Machine-learning estimates, not calculations

At the ML-estimated HSE level, a phosphorus–vacancy defect pair (P_{Si}–Vac_{C}) in 4H-SiC (remark: shallow levels aren't counted) shows a (1+/2+) charge transition level above the VBM of 0.97 eV.